The following values are all machine-learning estimates of the named functional's results, rather than calculations or measurements. Some random noise has been added.

The ML-r2SCAN+rVV10 number for the relaxed work of separation (cost per unit area of detaching the film, with the impurity on the more favourable face) of NiAl(110) on B-ended aluminium diboride-type ZrB2(0001) with C at an areal density of 4.6 nm^-2 between them (remark: this method has passed no lab check, and failed one on pairs that react) is about 3.1 J/m².
The ML-HSE06 number for the neutral-pair binding energy (positive when the pair is more stable than its separate neutral parts) of the 1NN complex of substitutional N on the Si site with the Cd-on-Si substitution in SiGe, ordered as zinc blende (the real alloy is random) is 1.1 eV.
For an extra Pt atom between lattice sites at the plane of contact between PtGe2 and Si(110) (remark: an idealized interface), the interface segregation energy (lowest-energy interface site minus semiconductor bulk site) at the ML-r2SCAN level of theory is about -1.9 eV.
System: NiAl(110) deposited over a sheet density of 1.2e15 O atoms per cm² on anti-CdI2-type Ta2C(01-12) (remark: this method has passed no lab check, and failed one on pairs that react); functional: ML-r2SCAN+rVV10; film-substrate work of separation (including relaxation, with the impurity remaining on the surface where it is more stable): 1.51 J/m2.
Our ML-HSE06 estimate of the neutral binding energy (referenced to the two isolated neutral defects, positive if pairing is favoured) for a single As vacancy and Fe substituting for Ga in adjacent positions in the In0.5Ga0.5As, with In and Ga in alternate (001) planes (the real alloy is mostly random) lattice is 0.6 eV.
Using ML-HSE06, we find that the neutral-pair binding energy (positive when the pair is more stable than its separate neutral parts) for the Te-on-Si substitution in the first coordination shell of an extra Ag atom between lattice sites in silicon is about 0.21 eV.
In ML-r2SCAN, the interfacial dopant segregation energy associated with Ga substituting for Si at the boundary between Si(110) and a film of ZrGa (remark: an idealized interface) is about -1.1 eV.
The entry for the Br-on-Ge substitution adjacent to interstitial Fe in SiGe records the ML-HSE06 binding energy (cost of moving the two defects far apart, all species neutral) as about 2.1 eV.
In the ML-r2SCAN description of an interface between Hf5Ge3 (Mn5Si3 type) and Si(001) containing an interstitial Ti atom (remark: an idealized interface), the segregation energy per dopant atom is about -2.2 eV.
Checked the ML-HSE06 defect-pair binding energy (all species neutral, positive for attraction) for a single Al atom replacing Ge and an extra vanadium atom between lattice sites on neighbouring sites in SiGe, ordered as zinc blende (the real alloy is random) and got 1.65 eV.
